Neither calculated nor measured, every value below is a machine-learned model's estimate of what the named method would find. Some random noise has been added.

At the estimated HSE06 level, the neutral-state binding energy for rhombohedral LaAlO3 containing vanadium substituting for La and the Cl_i defect as nearest neighbours is about 7.3 eV.
For the interface segregation energy (lowest-energy interface site minus semiconductor bulk site) for the N_Si substitutional defect at the interface that SiGe(001) forms with NiGe (remark: an idealized interface), the estimated r2SCAN value is about -1.1 eV.
Within the estimated r2SCAN approximation, the segregation energy for one Al atom in place of a host Si atom at the interface of Si(001) with an overlayer of amorphous Ga0.9Al0.1O1.5 (remark: an idealized interface; a learned potential made the glass) takes the value -1.6 eV.
The binding energy (energy released when two neutral defects form a neutral pair) for a defect pair in monolayer MoS2 with the Fe adatom next to an extra C atom on the monolayer, according to estimated HSE06, is about 1.99 eV.
With exchange and correlation described by estimated r2SCAN+rVV10, the work of separation for Au(001) in contact with ReB2(10-10) (rhenium diboride structure) across an interface containing 0.62 ML of N (remark: this method has passed no lab check, and failed one on pairs that react) is 1.8 J/m2.
In the estimated HSE06 description of the nearest-neighbour pair of Cr on a host lattice site and Br substituting for Ge in germanium, the pair binding energy (energy of the isolated neutral defects minus that of the neutral pair) is 1.7 eV.
For one B atom in an interstitial position at the interface between La2Ni3 and Si(110) (remark: an idealized interface), the segregation energy (dopant energy at the best interface site minus that inside the semiconductor) expected from estimated r2SCAN is -3.6 eV.
Density functional theory with estimated r2SCAN puts the dopant segregation energy (best interface site relative to the semiconductor interior, negative if the interface is preferred) for substitutional As on the Si site in the interfacial region of CoSi/SiGe(001) (remark: an idealized interface) at about -0.77 eV.
Within estimated r2SCAN+rVV10, the work of separation for In(101) bonded to B-ended MgB2(0001) (aluminium diboride structure) with 2.7e14 S atoms per square centimetre in between (remark: this method has passed no lab check, and failed one on pairs that react) comes to about 2.0 J/m2.
This section concerns a single C3MgV defect in Si (Fd-3m), whose vacancy-dopant cluster binding energy (amount by which the neutral cluster lies below all its isolated neutral parts) in estimated HSE06 is about 4.40 eV.
At the estimated HSE06 level, the complex binding energy (sum of the two neutral formation energies minus that of the neutral pair) for Mg occupying one Ga site and substitutional Au on the Ga site on neighbouring sites in zinc-blende GaP is about 0.4 eV.
Estimated HSE06 | Al at an interstitial site with Si occupying one N site as its nearest neighbour in GaN | pair binding energy (energy of the isolated neutral defects minus that of the neutral pair) | 3.2 eV
The table lists the estimated r2SCAN segregation energy (final minus initial energy as the dopant leaves the semiconductor interior for the best interface site) for interstitial Co sitting between the Ga film and the SiGe(110) surface (remark: an idealized interface) as -2.6 eV.
For the separation energy per unit area (after relaxation, impurity kept on the side that minimizes the energy) of the V(110)/X1 oxyorthosilicate-type La2SiO5(-101) junction incorporating a sheet density of 8.3e14 N atoms per cm² (remark: this method failed a lab check: a work of adhesion's change between two substrates), estimated r2SCAN+rVV10 yields 1.45 J/m2.
Entry for an extra W atom between lattice sites sitting between the WGe2 film and the Si(001) surface (remark: an idealized interface): estimated r2SCAN dopant segregation energy (positive if the dopant prefers the semiconductor interior to every interface site) = about -2.4 eV.
In the case of S at an interstitial site and substitutional P on the O site in adjacent positions in the Hf0.5Zr0.5O2 in hafnia's polar orthorhombic form, with Hf and Zr in alternate (001) planes lattice, the defect-pair binding energy (all species neutral, positive for attraction) from estimated HSE06 is about 1.1 eV.
Note on a single Cu interstitial paired with substitutional Co on the Si site at nearest-neighbour distance in SiGe, ordered as zinc blende (the real alloy is random): defect binding energy (pair and separate parts all uncharged, positive means bound) with estimated HSE06 is 2.2 eV.
